A fitted model's guesses for real and hypothetical materials

Cu$_{4}$Au$_{2}$Zn in Cmmm by ML-DFT (r2SCAN) → bulk resistivity times mean free path along the axis where the product is largest 12.5 ×10⁻¹⁶ Ω m²